Machine-learning estimates, not calculations

alpha-Ge, zinc substituting for germanium beside phosphorus at a germanium site by surrogate HSE06 → binding energy (positive if they attract) (between neutral defects) 1.65 eV
bixbyite In2O3 [Ia-3], Ag_In-Zr_In complex by ML-predicted HSE06 → energy gain upon Ag_In(-1) + Zr_In(+1) → Ag_In–Zr_In(0) 0.65 eV
3C-SiC, one B atom in place of a host Si atom as a nearest neighbour of one K atom in an interstitial position by ML-HSE06 → fixed-charge binding energy for B_Si(0) + K_i(+1) → B_Si–K_i(+1) 0.63 eV
HfZrO4 [Pc], Mg substituting for Hf directly beside Si at a site normally held by O, an ordered alloy by ML-predicted HSE06 → binding energy at E_F = mid-gap 3.03 eV
C [Fd-3m], Ba_C-H_i pair by ML-predicted HSE06 → complex binding energy for total charge -1 3.83 eV
rhombohedral perovskite LaAlO3, Re_Al substitution paired with a Ti_La substitution by ML-predicted HSE06 → fixed-charge binding energy (q = +4) 0.01 eV
monoclinic ZrO2, Li_i defect adjacent to the Ta-on-Zr substitution by estimated HSE06 → complex binding energy for total charge +2 -0.09 eV
diamond cubic Si [Fd-3m], nearest-neighbour configuration of Cl at an interstitial site and one Cu atom in an interstitial position by ML-predicted HSE06 → binding energy at E_F = mid-gap 0.05 eV